ordered Zr0.625Ti0.375As in No. 166 / ML-r²SCAN+rVV10 / estimated E_g 0.0 eV
Bi5PtSr3 in No. 193, neutral Bi monovacancy, Bi-rich / ML-r²SCAN+rVV10 / energy of formation 0.4 eV
ZnMg17Cs2O19 in No. 166 / ML-r²SCAN+rVV10 / bulk modulus B_0 128 GPa
ZnBi2BaTe5 in No. 62 / ML-HSE / high-frequency dielectric constant 12
yttrium diboride (10-11)/magnesium heptaboride (011) / ML-r²SCAN+rVV10 with HSE06 band edges (remark: this method failed a lab check) / n-type barrier height 1.1 eV
CuCo10Al2 in Immm / ML-r²SCAN / bulk modulus B_0 185 GPa
ML lead iodide supported on lead(110) / ML-r²SCAN+rVV10 / work of adhesion W_adh for rigid separation 0.2 J m-2
Ta3NaO8 in No. 14 / ML-r²SCAN / κ_L (avg., isotopically pure, 300 K, r2SCAN-BTE) 4 W/m-K
Mn3VCr4Te4O24 in P-4m2 / ML-r²SCAN / shear modulus 83 GPa
a-Al15.6Si11.1Nb8O65.4 / ML-r²SCAN with HSE06's shift (remark: a learned potential made the glass; this method failed a lab check) / estimated band gap energy by the Tauc method 4.6 eV
terbium arsenide (100)/yttrium orthoaluminate (100) / ML-r²SCAN+rVV10 with HSE06 band edges (remark: this method failed a lab check; 4f levels left out) / n-type barrier height 3.1 eV
C7H13InO2 in No. 2 / ML-r²SCAN / high-frequency dielectric constant 2.6
BeY6I6Cl6 in No. 8 / ML-r²SCAN+D4 / estimated E_g 0.5 eV
junction between gallium arsenide and gallium phosphide grown on GaAs(001) / ML-HSE06+SOC (remark: this method failed a lab check) / conduction-band edge of GaP above that of GaAs 0.0 eV
tellurium(10-10) on top of LiPb(10-11) / ML-r²SCAN+rVV10 (remark: this method failed a lab check) / separation work 1.0 J m-2
amorphous Ge18Sb41Si5Te36 / an ML model of a learned potential / mass density 5.6 g cm⁻³
Sc4PtSe2S (20-1) surface in No. 10 / ML-RPBE / RPBE adsorption energy of H -0.4 eV
La5SiTe2S10I3O2 in No. 2 / ML-r²SCAN / effective mass of holes 2.8 m_e
Cd4K3F12 in No. 229 / ML-r²SCAN / heat of formation -2.5 eV per atom
junction between zinc selenide and Ga0.9375In0.0625As grown on GaAs(110) / ML-HSE06+SOC (remark: this method failed a lab check) / conduction-band edge of In0.0625Ga0.9375As above that of ZnSe -0.1 eV
RbBaBiF6 in P-3c1 / ML-r²SCAN and HSE06 / high-frequency dielectric constant 2.4
a-La25.4B11Mg4.5O59.1 / ML-r²SCAN+rVV10 (remark: a learned potential made the glass) / formation energy E_f -3.4 eV per atom
junction between potassium metaantimonate and LaSc0.5Al0.5O3 grown on Sr0.5Pb0.5ZrO3(001) / an ML model of a dielectric-dependent hybrid+SOC (remark: this method failed a lab check) / valence-band edge of KSbO3 above that of LaAl0.5Sc0.5O3 -0.2 eV
SnMgN2 in No. 33, Al on the Mg site / ML-r²SCAN with HSE06 band edges (remark: further charges may be stable) / (0/+1) donor level above the valence band 2.2 eV
junction between MgSe0.5625S0.4375 and GaSb0.625As0.375 grown on MgS(001) / ML-HSE06+SOC (remark: this method failed a lab check) / valence-band edge of MgS0.4375Se0.5625 above that of GaAs0.375Sb0.625 -2.5 eV
a-Mg30.7Ti12.1Ta3.7O32.1N21.4 / ML-r²SCAN (remark: a learned potential made the glass) / energy of formation -2.1 eV per atom
Ra3CdTa2O9 in P-3m1, (0001) surface / ML-r²SCAN+U / E_surf 1.1 J m-2
a-Si24.8La6.5B2.5K2.2O64.1 / ML-r²SCAN (remark: a learned potential made the glass) / ε(0) 7.1
junction between Ga0.6875In0.3125As and silicon grown on Ge(110) / ML-HSE06+SOC (remark: this method failed a lab check) / conduction-band edge of Si above that of In0.3125Ga0.6875As -0.2 eV
AuIrBa6 in No. 12 / ML-r²SCAN / plasma energy 2.0 eV
junction between Pb0.5Sr0.5SnO3 and Ba0.5Sr0.5Hf0.75Ti0.25O3 grown on KSbO3(001) / an ML model of a dielectric-dependent hybrid+SOC (remark: this method failed a lab check) / valence-band edge of Sr0.5Pb0.5SnO3 above that of Ba0.5Sr0.5Hf0.75Ti0.25O3 0.8 eV
Zr(0001) on LaOBr(001) (matlockite structure) / ML-r²SCAN+rVV10 (remark: this method failed a lab check) / ideal work of separation (W_sep) 0.8 J m-2